an Y6Ru3B(10-2) slab (space group No. 11) was studied in ML-DFT (r2SCAN), where its vacuum work function equals 3.1 eV.
Within ML-r²SCAN+rVV10, a TiTeSe(100) slab (space group No. 12) is found to have a vacuum work function of 5.2 eV.